Estimates, from a fitted model

ML-estimated bandgap [electron volts]
As0.75N0.25SI 1.9
ZnAlTeAs 2.2
Sc4SnS7 1.6
Cd5AgSbS8 2.0
Li0.5K0.5ZnN 1.7
Sr0.04Cd0.96P4H2O12 6.3
Mg2V1.97As0.03O7 2.9
Zr2Te4Cl1.92Br0.08O11 (P-1) 4.0
Ca2H2O16Si4TiTm2 4.0
Si0.068Ge0.916Sn0.0152Mg0.0008 0.71
Ba3Sr3SnF8 2.6
Ca3Tm4O9 5.7
Cs2ZrBr6O18 4.7
Ge0.91Sn0.09S 1.5
La3AgGeS7 2.6
Zn0.88Cd0.12O 2.9
NPO4 4.0
SrTi1.11Ge0.89O5 3.5
TiSbRh 1.4
InGeSbSe 0.58
ScIO 3.4
PrH3S1.2O1.8 4.1
AlV(TeS4)2 1.3
Ge0.13Pb0.87Se 0.24
Al2SiP8PbS26 2.6
Be0.94Mg0.06Cu2SnSe4 1.3
Cu3Se2PTe2 0.9
Ba2Cu0.75Ca0.25P2O8 3.0
GeO0.03Te0.97 0.64
K2MnS1.8Se0.2 2.7
K2LiTbO3 4.6
Cu1.96Ba0.594Sr0.396Ge0.28Si0.74Se4 2.2